crystal & symmetry & system & theory & remark & result \\
\hline
Zr₃Pd & P4/mmm & (111)-oriented surface & ML-r²SCAN & - & surface energy γ 1.70 J/m² \\
TbTi₃V₃Fe₁₃Si₇ & P4̄2m & - & ML-r²SCAN & 4f levels left out & estimated VBM–CBM gap 0.12 eV \\
Tb₅Se₄ & R3̄m & - & ML-r2SCAN+rVV10 & - & bulk elastic modulus 76 GPa \\
Immm CsO(011) on Ia-3 Sc2O3(100), fit 2 & - & - & ML-r2SCAN+rVV10 & this method failed a lab check & ideal work of separation 0.99 J/m² \\
Y2Ti2MnCo7 & Pmm2 & - & ML-r²SCAN & - & heat of formation -0.17 eV/atom \\
amorphous Si72B22P6 oxide & - & - & ML-r2SCAN with HSE06's shift & a learned potential made the glass; this method failed a lab check & estimated Tauc optical gap 8.14 eV \\
Ni₂SbO₃ & P1̄ & - & ML-HSE06 & - & estimated VBM–CBM gap 1.73 eV \\
BaZn₂GeSi & I4mm & (110)-oriented surface & ML-r²SCAN & - & work function φ 3.25 eV \\
CoNbS₃F₂ & Pm & - & ML-r²SCAN & without LO-TO splitting & highest phonon wavenumber at q = 0 (without LO–TO splitting) 551 cm⁻¹ \\
Ge3SiTe4 & R3m & - & ML-r2SCAN+rVV10 & - & heat of formation 0.03 eV/atom \\
BaNi₂Rh & R3̄m & - & ML-r²SCAN & - & plasma frequency ωp 2.90 eV \\
In0.125Ga0.875Sb/In0.25Ga0.75Sb on InAs(110) & - & - & ML-HSE06 + spin-orbit coupling & this method failed a lab check & Ec(second layer) - Ec(first layer) -0.01 eV \\
cubic ZnS(111)A with a PbFCl-type LaSF(001) overlayer, coincidence cell 2 & - & - & ML-r2SCAN+rVV10 with HSE06 band edges & - & Ev(film) - Ev(substrate) -0.81 eV \\
Sr₂Pt₂In & C2/c & - & ML-r²SCAN & - & plasma frequency ωp 2.57 eV \\
strontium stannate & I4/mcm & Mo atom occupying a Sn lattice site (Mo_Sn) & ML-HSE06 & further charges may be stable & transition level ε(1+/0) measured from the VBM 2.93 eV \\
Sc₂GaN₃ & Pnma & (301)-oriented surface & ML-r²SCAN & - & VBM depth below vacuum 4.18 eV \\
Sb(0001) bonded to rock salt-type KBr(001) & - & - & ML-r2SCAN+rVV10 with HSE06 band edges & - & Schottky barrier height for electrons 3.12 eV \\
amorphous Ti0.8Nd0.2O1.9 on GaP & - & - & ML-r2SCAN with hybrid band edges & a learned potential made the glass; this method failed a lab check; 4f levels left out & conduction-band offset ΔEc (insulator relative to the semiconductor) 0.30 eV \\
Si–Sr–Al–O–N glass (31.8 at.% Si, 4.6 at.% Sr, 1.9 at.% Al, 43.2 at.% O and 18.5 at.% N) & - & - & ML-r²SCAN & a learned potential made the glass & formation energy E_f -2.34 eV/atom \\
largely disordered Hf₃Ba/a-SiO₂ gate stack & - & - & ML-r²SCAN & a learned potential made the glass; this method failed a lab check & WF_eff 2.85 eV \\
amorphous Co53B31Hf16 & - & - & ML-r²SCAN & a learned potential made the glass & ΔEf -0.21 eV/atom \\
trigonal SiO₂(101̄0) with a cubic MgS(100) overlayer, coincidence cell 2 & - & - & ML-r2SCAN+rVV10 with HSE06 band edges & - & Ev(film) - Ev(substrate) 2.31 eV \\
La₆Co₂Rh & P3̄1m & - & ML-r2SCAN+rVV10 & - & bulk elastic modulus 28.1 GPa \\
bilayer 1T′-CrS₂ & - & - & ML-r2SCAN+rVV10 & this method failed a lab check & W_sep 0.387 J/m² \\
amorphous SiO2/HfO2 with an oxide layer of 50% Ce and 50% Ho & - & - & ML-r²SCAN & a learned potential made the glass; this method failed a lab check; the HfO2 is largely crystalline & threshold voltage shift -0.425 V \\
Ag₂PbZnS₄ & P3m1 & - & ML-r2SCAN+rVV10 & - & estimated VBM–CBM gap 0.00 eV \\
GaAs0.9375P0.0625/Al0.75Ga0.25As on Cd0.3125Mg0.6875S(110) & - & - & ML-HSE06 + spin-orbit coupling & this method failed a lab check & Ec(second layer) - Ec(first layer) 0.41 eV \\
amorphous Si96La4 oxynitride with 38% N & - & - & ML-r²SCAN & a learned potential made the glass & static dielectric constant ε0 6.40 \\
Mg(0001) bonded to anti-anatase-type Mo₂N(100) & - & - & ML-r2SCAN+rVV10 & this method failed a lab check & ideal work of separation 2.21 J/m² \\
Pd₅In₃/Si(110) stack, with interfacial As & - & - & ML-r2SCAN with HSE06 band edges & this method failed a lab check & Schottky barrier height for electrons 0.44 eV \\
NiCu5 & P-3m1 & (0001) surface & ML-r²SCAN & - & work function φ 4.83 eV \\
monolayer WSe2 on Cu(110) & - & - & ML-r2SCAN+rVV10 with HSE06 band edges & this method failed a lab check & Schottky barrier height for electrons 0.63 eV \\